Learned estimates of DFT results for real and hypothetical materials (not calculations).

ML-r2SCAN+rVV10 predicts that the TiN (110)–ML PdS2 interface has a work of separation without relaxation of 2.48 J/m2.

ML-DFT (r2SCAN) predicts that SnNi2Al in Fm-3m, no. 225 has a resistivity ρ at 300 K of 12.0 micro-ohm cm.

an ML model of the study of a defect (r2SCAN, against HSE06's band edges) gives Ta_Mo in ordered W0.5Mo0.5O3 in Amm2, no. 38 (remark: further charges may be stable) a defect formation energy (DFE) with EF at the center of the band gap, under defect-favoring growth conditions of 1.59 eV.

ML-r2SCAN+U gives Na3CoO(CO3)2 in P-1 an estimated electronic band gap of 1.84 eV.

ML-r2SCAN+rVV10 gives Ba2Mg4AgAu in Cmcm, no. 63 an enthalpy of formation of -0.32 eV per atom.

an ML model of a learned potential gives melt-quenched amorphous SiYON (28.5 at.% Si, 6.7 at.% Y, 60.3 at.% O and 4.5 at.% N) a mass per unit volume of 2.82 g/cm³.

ML-r2SCAN+rVV10 predicts that Ra9Sr3NbIrS16 in P-3, no. 147 has an enthalpy of formation of -2.06 eV per atom.

ML-DFT (PBEsol) gives Nb3Zn2Ag in Cmmm, no. 65 a rigidity modulus of 52 GPa.

ML-r2SCAN+rVV10 gives amorphous Zr67Al20Ta13 oxide (remark: a learned potential made the glass) a density (d) of 5.58 g/cm³.

ML-r2SCAN with HSE06 band edges predicts that Si (110) contacted by ScB2, with segregated Sn (remark: this method failed a lab check) has an n-type barrier height of 0.44 eV.

ML-DFT (r2SCAN) gives BaSr2Bi6O12 in P-6 a static dielectric constant of 28.9.

ML-DFT (r2SCAN) gives Bi2Mo2O9 in Pbcn an ion-clamped dielectric constant of 5.58.

ML-r2SCAN with HSE06 band edges gives LaPt5 on ZnO(10-10) (remark: this method failed a lab check) an n-type barrier height of -0.04 eV.

ML-DFT (r2SCAN) predicts that the amorphous HfO2/GaRu interface (remark: a learned potential made the glass; this method failed a lab check) has an effective work function of 3.96 eV.

ML-DFT (r2SCAN) gives Cu6GeWS8 in F-43m, no. 216 an electron effective mass m* of 0.48 m_0.

ML-r2SCAN+rVV10 predicts that the tetragonal Co2B (110)/hexagonal Hf (0001) interface (remark: this method failed a lab check) has a work of separation of 5.29 J/m2.

ML-r2SCAN+rVV10 with HSE06 band edges predicts that P-6m2 LiPd(0001) on I-42d CuGaSe2(103), fit 2 (remark: this method failed a lab check) has an n-type barrier height of 0.48 eV.

ML-DFT (r2SCAN) gives Zr2GaPtAl2 in I4/mmm a Drude plasma frequency of 3.68 eV.

ML-hybrid DFT (HSE06) gives melt-quenched amorphous SiAlON (21.9 at.% Si, 15.9 at.% Al, 51.7 at.% O and 10.6 at.% N) (remark: a learned potential made the glass) an estimated Eg including tail states of 4.78 eV.

ML-DFT (r2SCAN) gives melt-quenched amorphous GaScTiON (22.7 at.% Ga, 10.1 at.% Sc, 7.7 at.% Ti, 49.4 at.% O and 10.1 at.% N) (remark: a learned potential made the glass) a ΔE_form of -2.42 eV per atom.

ML-DFT (r2SCAN) gives Sr3Ir4Si4 in I-43m, no. 217 an estimated electronic band gap of 0.00 eV.

ML-DFT (r2SCAN) gives Ca21Eu14Sc5As10 in I-43m a Drude plasma frequency of 0.65 eV.

ML-r2SCAN+rVV10 gives melt-quenched amorphous yttrium silicon oxide (Y0.79Si0.21O1.605) (remark: a learned potential made the glass) a density (d) of 4.71 g/cm³.

ML-DFT (r2SCAN) gives the (112) surface of ZnMoB2 in Pmc21 a surface energy per unit area of 1.90 J/m2.